Machine-learning estimates, not calculations

Task: estimate the estimated HSE06 result for a nitrogen interstitial beside arsenic replacing an oxygen atom in α-Al2O3 (remark: shallow levels aren't counted).
Answer: distance of the +5/+4 level below the conduction band 7.95 eV